Estimated by a model fitted to DFT

With surrogate r2SCAN+rVV10, we obtain for ZrN(100) with a V<sub>6</sub>Si<sub>5</sub>(110) overlayer a work per unit area to separate the interface into two free surfaces of 2.4 J/m². With surrogate r2SCAN+rVV10, we obtain for Ni<sub>3</sub>N(0001) with a Cr<sub>3</sub>C(010) overlayer a work per unit area to separate the interface into two free surfaces of 5.7 J/m². With surrogate r2SCAN+rVV10, we obtain for R-3m RbTmO2(10-14) on Fd-3m Ca2Nb2O7(110) a work per unit area to separate the interface into two free surfaces of 1 J/m². Calculations on Li(110) on MoO2(−101) (tugarinovite structure) with surrogate r2SCAN+rVV10 (remark: this method has passed no lab check, and failed one on pairs that react) yield a reversible work per unit area to separate the interface into two free surfaces of 2.4 J/m². With surrogate r2SCAN+rVV10, we obtain for Cmcm ScGe2(001) on Fm-3m HoS(100) a work per unit area to separate the interface into two free surfaces of 1.4 J/m². With surrogate r2SCAN+rVV10, we obtain for CrN(100) with a BaO<sub>2</sub>(001) overlayer a work per unit area to separate the interface into two free surfaces of 0.8 J/m². Calculations on Fm-3m Cu(111) on Pmmn Cu3Al(021) with surrogate r2SCAN+rVV10 yield a work per unit area to separate the interface into two free surfaces of 3.4 J/m². Calculations on CdUO<sub>4</sub>(010) with an YSb(100) overlayer with surrogate r2SCAN+rVV10 (remark: this method failed a lab check: work of separation) yield a work per unit area to separate the interface into two free surfaces of 1 J/m². Calculations on a film of Zr(0001) on V-terminated VB<sub>2</sub>(0001) with surrogate r2SCAN+rVV10 (remark: this method has passed no lab check, and failed one on pairs that react) yield a reversible work per unit area to separate the interface into two free surfaces of 4.4 J/m². Calculations on hexagonal MoTe<sub>2</sub>(0001) with a BiPO<sub>4</sub>(10-10) overlayer with surrogate r2SCAN+rVV10 yield a work per unit area to separate the interface into two free surfaces of 0.2 J/m². With surrogate r2SCAN+rVV10, we obtain for KErS<sub>2</sub>(10-11) with a Gd<sub>2</sub>BiO<sub>2</sub>(001) overlayer (remark: this method failed a lab check: work of separation) a work per unit area to separate the interface into two free surfaces of 1.5 J/m². Calculations on wurtzite CuI(11-20) with a TaC(100) overlayer with surrogate r2SCAN+rVV10 (remark: this method failed a lab check: work of separation) yield a work per unit area to separate the interface into two free surfaces of 0.9 J/m². Calculations on hexagonal Co(10-11) with a hexagonal La(0001) overlayer with surrogate r2SCAN+rVV10 yield a work per unit area to separate the interface into two free surfaces of 3.4 J/m². Calculations on Pm-3m TiRu(100) on P-3m1 Ta2C(0001) with surrogate r2SCAN+rVV10 yield a work per unit area to separate the interface into two free surfaces of 5.5 J/m². With surrogate r2SCAN+rVV10, we obtain for Cu(100) with a Ta<sub>2</sub>C(10-10) overlayer a work per unit area to separate the interface into two free surfaces of 4.3 J/m². With surrogate r2SCAN+rVV10, we obtain for SrSi<sub>6</sub>N<sub>8</sub>(100) with a Ta<sub>2</sub>C(10-10) overlayer (remark: this method failed a lab check: work of separation) a work per unit area to separate the interface into two free surfaces of 4 J/m².